Estimates for ideal, clean interfaces

Calculations on Ta3B2(110) (P4/mbm) deposited on HgPo(100) (Fm-3m) with ML-estimated r²SCAN+rVV10 yield a work of separation of 2.78 J/m². Calculations on SrS2(100) (I4/mcm) deposited on Ca3WO6(10-1) (P2_1/c) with ML-estimated r²SCAN+rVV10 yield a work of separation of 1.16 J/m². With ML-estimated r²SCAN+rVV10, we obtain for Fe(110) in contact with ZrSi(210) (remark: this method has passed no lab check, and failed one on pairs that react) a work of separation of 3.66 J/m². Calculations on F-43m NbFeSb(110) on P4/nmm LaCuOSe(100) with ML-estimated r²SCAN+rVV10 yield a work of separation of 1.58 J/m². With ML-estimated r²SCAN+rVV10, we obtain for As(0001) (R-3m) deposited on CdS(11-20) (P6_3mc) (remark: this method failed a lab check: work of separation) a work of separation of 0.35 J/m². With ML-estimated r²SCAN+rVV10, we obtain for CuZn(110) in contact with graphite-type C(0001) (remark: this method failed its lab check) a work of separation of 0.36 J/m². Calculations on SrAg5(0001) (P6/mmm) deposited on Zr(10-11) (P6_3/mmc) with ML-estimated r²SCAN+rVV10 yield a work of separation of 2.65 J/m². With ML-estimated r²SCAN+rVV10, we obtain for Cu(100) (Fm-3m) deposited on CuSe2(001) (Pnnm) a work of separation of 2.18 J/m². With ML-estimated r²SCAN+rVV10, we obtain for Pm-3m VIr3(111) on Fm-3m Au(100) a work of separation of 3.29 J/m². Calculations on P63/mmc PtSb(10-10) on Pna21 BiInO3(100) with ML-estimated r²SCAN+rVV10 (remark: this method failed a lab check: work of separation) yield a work of separation of 0.66 J/m². With ML-estimated r²SCAN+rVV10, we obtain for Pm-3m LuPd(100) on Pm-3m TmAu(100) a work of separation of 3.67 J/m². Calculations on Pd4Se(100) (P-42_1c) deposited on MgMoN2(10-10) (P6_3/mmc) with ML-estimated r²SCAN+rVV10 (remark: this method failed a lab check: work of separation) yield a work of separation of 2.35 J/m². Calculations on P-6m2 MoC(10-11) on F-43m CuBr(110) with ML-estimated r²SCAN+rVV10 (remark: this method failed a lab check: work of separation) yield a work of separation of 1.81 J/m². With ML-estimated r²SCAN+rVV10, we obtain for Be(0001) in contact with LaScO3(001) (remark: this method failed a lab check: a work of adhesion's change between two substrates) a work of separation of 1.33 J/m². Calculations on PdSi(101) (Pnma) deposited on NdHg(110) (Pm-3m) with ML-estimated r²SCAN+rVV10 yield a work of separation of 2.29 J/m². With ML-estimated r²SCAN+rVV10, we obtain for Fm-3m ThSe(100) on Pnma Sb2Se3(101) (remark: this method failed a lab check: work of separation) a work of separation of 1.13 J/m². Calculations on Ti3AlC(111) (Pm-3m) deposited on SrSn(010) (Cmcm) with ML-estimated r²SCAN+rVV10 yield a work of separation of 1.56 J/m². Calculations on P63/mmc K3Sb(10-11) on P63/mmc K3Bi(10-11) with ML-estimated r²SCAN+rVV10 yield a work of separation of 0.65 J/m². Calculations on La(001) on BaO(001) (rock salt structure) with ML-estimated r²SCAN+rVV10 (remark: this method failed a lab check: a work of adhesion's change between two substrates) yield a work of separation of 0.99 J/m². Calculations on Co2Si(001) (Pnma) deposited on TiSb2(110) (I4/mcm) with ML-estimated r²SCAN+rVV10 yield a work of separation of 2.86 J/m². Calculations on LuRh2(111) (Fd-3m) deposited on CdZnTe2(001) (P-4m2) [zincblende (100)] with ML-estimated r²SCAN+rVV10 (remark: this method failed a lab check: work of separation) yield a work of separation of 1.91 J/m². Calculations on GeSe(001) (Pnma) deposited on Cs2S3(010) (Cmc2_1) with ML-estimated r²SCAN+rVV10 yield a work of separation of 0.31 J/m². Calculations on Bi3Se4(0001) (R-3m) deposited on NbN(100) (Fm-3m) with ML-estimated r²SCAN+rVV10 yield a work of separation of 1.33 J/m². With ML-estimated r²SCAN+rVV10, we obtain for P63/mcm Hf5Ge3(10-10) on Pm-3m TbMg(110) a work of separation of 2.74 J/m². Calculations on LuS(100) (Fm-3m) deposited on AgCu2PS4(010) (Pmn2_1) with ML-estimated r²SCAN+rVV10 (remark: this method failed a lab check: work of separation) yield a work of separation of 1.19 J/m². Calculations on Zn(0001) in contact with Ni2B(101) with ML-estimated r²SCAN+rVV10 (remark: this method has passed no lab check, and failed one on pairs that react) yield a work of separation of 3.11 J/m². Calculations on SiGe(110) (F-43m) deposited on Ca3SnO(110) (Pm-3m) with ML-estimated r²SCAN+rVV10 yield a work of separation of 1.59 J/m². With ML-estimated r²SCAN+rVV10, we obtain for La(111) on KCl(110) (rock salt structure) (remark: this method failed a lab check: a work of adhesion's change between two substrates) a work of separation of 0.66 J/m². Calculations on HfN(100) (Fm-3m) deposited on ThTe(111) (Pm-3m) with ML-estimated r²SCAN+rVV10 yield a work of separation of 1.63 J/m². With ML-estimated r²SCAN+rVV10, we obtain for CuGaS2(110) (I-42d) deposited on InSb(110) (F-43m) a work of separation of 0.35 J/m². With ML-estimated r²SCAN+rVV10, we obtain for Fm-3m TiN(100) on Fd-3m LiGa(100) a work of separation of 1.72 J/m². With ML-estimated r²SCAN+rVV10, we obtain for I4/mcm SrS2(112) on C2/m MgV2O6(001) a work of separation of 0.72 J/m².